Machine-learning estimates, not calculations

monoclinic HfO<sub>2</sub>, F–B complex (F<sub>i</sub>–B<sub>Hf</sub>)
functional: estimated HSE06
binding energy E<sub>b</sub> for (B<sub>Hf</sub>-F<sub>i</sub>)<sup>0</sup> from B<sub>Hf</sub><sup>0</sup> + F<sub>i</sub><sup>0</sup> (isolated defects minus complex): 1.84 eV

β-Si<sub>3</sub>N<sub>4</sub>, K–vacancy complex (K<sub>i</sub>–V<sub>Si</sub>)
functional: estimated HSE06
binding energy E<sub>b</sub> for (V<sub>Si</sub>-K<sub>i</sub>)<sup>+</sup> from V<sub>Si</sub><sup>0</sup> + K<sub>i</sub><sup>+</sup> (isolated defects minus complex): 1.45 eV

BeO (space group P63mc), Pt migration by the interstitial mechanism, wurtzite, charge 0
functional: ML-r2SCAN
migration barrier: 0.99 eV

C-type Y<sub>2</sub>O<sub>3</sub>, Ni–Se complex (Ni<sub>i</sub>–Se<sub>O</sub>)
functional: ML-HSE06
binding energy E<sub>b</sub> for (Se<sub>O</sub>-Ni<sub>i</sub>)<sup>2+</sup> from Se<sub>O</sub><sup>0</sup> + Ni<sub>i</sub><sup>2+</sup> (isolated defects minus complex): 0.62 eV

β-Ga<sub>2</sub>O<sub>3</sub>, N–Al complex (N<sub>O</sub>–Al<sub>Ga</sub>)
functional: surrogate HSE06
binding energy E<sub>b</sub> for (Al<sub>Ga</sub>-N<sub>O</sub>)<sup>-</sup> from Al<sub>Ga</sub><sup>0</sup> + N<sub>O</sub><sup>-</sup> (isolated defects minus complex): -0.24 eV

GaN (space group P6<sub>3</sub>mc, No. 186), migration of the As<sub>N</sub>–V<sub>N</sub> pair, wurtzite, -1 charge state
functional: ML-predicted r2SCAN
migration barrier: 4.35 eV

3C-SiC (space group F-43m, No. 216), vacancy–Sn complex (V<sub>Si</sub>–Sn<sub>Si</sub>)
functional: surrogate HSE06
binding energy E<sub>b</sub> for Fermi level at the conduction band minimum (isolated defects minus complex): 0.21 eV

diamond cubic Si, As–Ag complex (As<sub>Si</sub>–Ag<sub>Si</sub>)
functional: ML-estimated HSE06
binding energy E<sub>b</sub> for Fermi level at the valence band maximum (isolated defects minus complex): 0.43 eV

h-BN, Be–O complex (Be<sub>i</sub>–O<sub>N</sub>)
functional: ML-estimated HSE06
binding energy E<sub>b</sub> for (O<sub>N</sub>-Be<sub>i</sub>)<sup>3+</sup> from O<sub>N</sub><sup>+</sup> + Be<sub>i</sub><sup>2+</sup> (isolated defects minus complex): -3.34 eV

rutile GeO<sub>2</sub>, S–Be complex (S<sub>O</sub>–Be<sub>Ge</sub>)
functional: ML-HSE06
remark: shallow levels aren't counted
(4+/2+) thermodynamic transition level above the valence band edge: 0.99 eV

AlN (space group P6<sub>3</sub>mc, No. 186), interstitial Pt diffusion, wurtzite, +2 charge state
functional: estimated HSE06
migration barrier: 1.74 eV

sapphire (Al<sub>2</sub>O<sub>3</sub>), Te–Hf complex (Te<sub>O</sub>–Hf<sub>Al</sub>)
functional: ML-predicted HSE06
binding energy E<sub>b</sub> for Fermi level at the conduction band minimum (isolated defects minus complex): 1.13 eV

zircon (ZrSiO<sub>4</sub>), In–F complex (In<sub>Zr</sub>–F<sub>O</sub>)
functional: ML-predicted HSE06
binding energy E<sub>b</sub> for (F<sub>O</sub>-In<sub>Zr</sub>)<sup>0</sup> from F<sub>O</sub><sup>+</sup> + In<sub>Zr</sub><sup>-</sup> (isolated defects minus complex): 0.65 eV

ZrO<sub>2</sub> (space group P4<sub>2</sub>/nmc, No. 137), interstitial Ga diffusion, tetragonal, -1 charge state
functional: estimated HSE06
migration barrier: 1.23 eV

alpha-quartz SiO2 (space group P3221), Cu on Si's site next to Fe on Si's site
functional: ML-predicted HSE06
binding energy E<sub>b</sub> for (Cu<sub>Si</sub>-Fe<sub>Si</sub>)<sup>4-</sup> from Cu<sub>Si</sub><sup>3-</sup> + Fe<sub>Si</sub><sup>-</sup> (isolated defects minus complex): -1.86 eV

alpha-Ge, I–B complex (I<sub>Ge</sub>–B<sub>Ge</sub>)
functional: ML-HSE06
binding energy E<sub>b</sub> for (B<sub>Ge</sub>-I<sub>Ge</sub>)<sup>0</sup> from B<sub>Ge</sub><sup>-</sup> + I<sub>Ge</sub><sup>+</sup> (isolated defects minus complex): 0.49 eV

2H-WSe<sub>2</sub> (space group P6<sub>3</sub>/mmc, No. 194), Mo–Ge complex (Mo<sub>W</sub>–Ge<sub>W</sub>)
functional: estimated HSE06
binding energy E<sub>b</sub> for (Ge<sub>W</sub>-Mo<sub>W</sub>)<sup>-</sup> from Ge<sub>W</sub><sup>-</sup> + Mo<sub>W</sub><sup>0</sup> (isolated defects minus complex): -0.16 eV

GaP (space group F-43m, No. 216), interstitial Ca diffusion, zinc-blende, +2 charge state
functional: ML-r2SCAN
migration barrier: 1.44 eV

rock-salt MgO, Ni–Be complex (Ni<sub>i</sub>–Be<sub>Mg</sub>)
functional: ML-estimated HSE06
binding energy E<sub>b</sub> for Fermi level at the valence band maximum (isolated defects minus complex): 0.85 eV

anatase TiO<sub>2</sub>, Fe–Hf complex (Fe<sub>i</sub>–Hf<sub>Ti</sub>)
functional: ML-HSE06
binding energy E<sub>b</sub> for neutral pair from neutral constituents (isolated defects minus complex): -0.06 eV

ZnGaInO<sub>4</sub> (space group P2/m, No. 10), Hf–Al complex (Hf<sub>Zn</sub>–Al<sub>Ga</sub>), atomically ordered alloy
functional: ML-predicted HSE06
binding energy E<sub>b</sub> for (Al<sub>Ga</sub>-Hf<sub>Zn</sub>)<sup>2+</sup> from Al<sub>Ga</sub><sup>0</sup> + Hf<sub>Zn</sub><sup>2+</sup> (isolated defects minus complex): 0.07 eV

tetragonal SrTiO3 (space group I4/mcm), Ga on Ti's site next to interstitial K
functional: surrogate HSE06
remark: shallow levels aren't counted
(+/0) thermodynamic transition level above the valence band edge: 0.39 eV

diamond (C), Cr–Sc complex (Cr<sub>i</sub>–Sc<sub>C</sub>)
functional: estimated HSE06
remark: shallow levels aren't counted
(2+/+) thermodynamic transition level above the valence band edge: 0.25 eV

sphalerite-type CdTe, Li–C complex (Li<sub>i</sub>–C<sub>Cd</sub>)
functional: ML-predicted HSE06
remark: shallow levels aren't counted
(+/-) thermodynamic transition level below the conduction band edge: 0.02 eV